Estimated by a model fitted to DFT

The C_Al–V_Al complex in the -2 charge state in wurtzite AlN was studied in ML-r2SCAN, where its migration barrier equals 2.64 eV.
Within ML-estimated r2SCAN, the +1 state of interstitial Fe in zircon, ZrSiO4 is found to have a migration barrier of 0.42 eV.
The Se_O–V_O complex in charge state +2 in α-quartz SiO2 was studied in ML-predicted HSE06, where its migration enthalpy equals 3.95 eV.
The Ta_C–V_C complex in the 0 charge state in SiC (F-43m) (3C) was studied in estimated HSE06, where its migration enthalpy equals 5.39 eV.
Within estimated r2SCAN, interstitial Si carrying total charge +2 in hexagonal La2O3 is found to have a migration energy of 1.53 eV.
Within estimated r2SCAN, Fe_Zn–V_Zn pair, q = +1 in ZnO (P63mc) (wurtzite) is found to have an activation energy for migration of 1.48 eV.
The +1 state of Sb in interstitial configuration in ZnSe (zinc-blende) was studied in estimated r2SCAN, where its long-range migration barrier equals 0.73 eV.
Within ML-estimated r2SCAN, S_Au bound to a nearest-neighbour Au vacancy in Au (Fm-3m) (fcc) is found to have a migration barrier of 0.29 eV.